{"formula": "ZnO(0001)/RhGa interface", "xc": "ML-r2SCAN", "interfacial energy per unit area (γ_int) [J/m²]": 1.48}
{"formula": "monoclinic ZnSiO3(010) covered by hexagonal MnSb(10-10)", "xc": "ML-r²SCAN+rVV10 with HSE06 band edges", "remark": "this method failed a lab check", "Schottky barrier Φn [eV]": 1.79}